compound & symmetry & method & cohesive energy E_c [eV atom⁻¹] \\
\hline
rhombohedral SrCa2Ag2Sn2 & R-3m, rhombohedral & ML-r²SCAN & 3.17 \\
cubic LiZrNiGa & F-43m, cubic & ML-r²SCAN & 4.25 \\